ML estimates for materials that may not exist:

With ML-HSE06 + spin-orbit coupling, we obtain for an In0.75Al0.1875Ga0.0625As/In0.1875Al0.25Ga0.5625As0.25Sb0.75 heterostructure, pseudomorphic on InP(001) (remark: this method failed a lab check) a hole barrier from the first layer into the second of -0.66 eV.
With ML-HSE06 + spin-orbit coupling, we obtain for a GaAs/Al0.8125Ga0.1875As0.5625P0.4375 heterostructure, pseudomorphic on Ge(110) (remark: this method failed a lab check) a hole barrier from the first layer into the second of 0.63 eV.